Estimates from a network trained on simulations for known or invented materials:

compound; symmetry; case; theory; remark; result
melt-quenched amorphous Se₆₇As₂₂Al₁₁; -; -; an ML model of a learned potential; -; density 4.12 g/cm³
melt-quenched amorphous ZrO₂/Al₂O₃-doped SiO₂ (12.6 mol% ZrO₂ and 4.7 mol% Al₂O₃); -; -; ML-r2SCAN+rVV10; a learned potential made the glass; density 2.56 g/cm³
Dy₄Be₂Sn₂Sb₇; P3̄m1, #164; -; ML-r²SCAN; -; formation energy -0.66 eV per atom
Hg₂SiS₃; P3̄m1, #164; neutral missing S atom, S-rich; ML-HSE06+D3; -; formation energy 1.52 eV